| Crystal | Space group | Case | Theory | Remark | Result |
|---|---|---|---|---|---|
| Zn4BeO5 | #4 | - | ML-r2SCAN | - | G 57 GPa |
| Y5Ni2Bi | #140 | - | ML-r2SCAN | - | mean linear CTE at 300 K 14.7 ppm/K |
| Rh(001) on BeAl2O4(101) (olivine structure) | - | - | ML-r²SCAN+rVV10 with HSE06 band edges | - | n-type Schottky barrier height 4.92 eV |
| SrSnO3–BaZr0.5Ti0.5O3 heterointerface (substrate: AgNbO3(001)) | - | - | an ML model of a dielectric-dependent hybrid with spin–orbit coupling | this method failed a lab check | CBO (second layer − the first layer) 0.19 eV |
| Ba2ZrPdO6 | #225 | barium hopping between interstitial positions, ion charge: 2, path: the easiest | ML-HSE06 on a learned potential's paths | - | barrier height for migration 0.75 eV |
| amorphous Ta48Si42Sc10 oxide | - | - | an ML model of a learned potential | - | density 4.71 g/cm³ |
| In0.8125Ga0.1875As0.9375Sb0.0625–AlGaSb (87.5% Al) heterointerface (substrate: InAs(110)) | - | - | ML-HSE06 with spin–orbit coupling | this method failed a lab check | CBO (second layer − the first layer) 1.35 eV |
| W contact to Cd2SeTe(110) | - | - | ML-r2SCAN | - | interfacial energy 1.99 J/m² |
| Ir5Si3 | #55 | - | ML-r2SCAN | - | enthalpy of formation -0.53 eV atom⁻¹ |
| PrPS | Pnma | at 300 K | ML-r²SCAN+rVV10 | - | monoisotopic lattice thermal conductivity 6.4 W/m·K |
| cubic Rb2PbCl6(110)/cubic CdTe(110) heterojunction | - | - | ML-r²SCAN+rVV10 with HSE06 band edges | - | VBO (film − the substrate) -2.25 eV |
| V2CuSb | #225 | - | ML-r2SCAN | - | plasma frequency 2.73 eV |
| In0.25Al0.4375Ga0.3125N–InAlN (18.75% In) heterointerface (substrate: Al0.1875Ga0.8125N(10−10)) | - | - | ML-HSE06 with spin–orbit coupling | this method failed a lab check | VBO (first layer − the second layer) 0.28 eV |
| monolayer MoSSe (Se side down)/As(01-12) | - | - | ML-r²SCAN+rVV10 | - | work of separation without relaxation 0.38 J/m² |
| Ge2N3H | #36 | - | ML-r2SCAN | - | mh* 2.08 m0 |
| Rh3GeB(301) slab | #127 | - | ML-r2SCAN | - | surface energy 1.82 J/m² |
| MnCoSbO6 | #14 | - | ML-r²SCAN+U | - | estimated band gap Eg 1.29 eV |
| Y10C7 | #12 | - | ML-r²SCAN, quasi-harmonic to first order | - | direction-averaged linear expansion coefficient αL(300 K) computed with the r2SCAN functional 7.7 ppm/K |
| GaAs–GaP heterointerface (substrate: InP(001)) | - | - | ML-HSE06 with spin–orbit coupling | this method failed a lab check | CBO (second layer − the first layer) 0.13 eV |
| orthorhombic CaMnO3(010)/rock-salt LiF(100) heterojunction | - | - | ML-r²SCAN+rVV10 with HSE06 band edges | - | VBO (film − the substrate) 2.42 eV |
| Rb8H2ClO | P-3 | - | ML-r²SCAN+rVV10 | - | enthalpy of formation -0.69 eV atom⁻¹ |
| Hg3SiO5 | #129 | - | ML-HSE06 | - | electronic part of the relative permittivity (εel) 4.41 |
| MnPt2O6 | #162 | - | ML-r2SCAN | - | static k value 20.6 |
| Y5B6 | #74 | - | ML-r²SCAN, quasi-harmonic to first order | - | direction-averaged linear expansion coefficient αL(300 K) computed with the r2SCAN functional 8.2 ppm/K |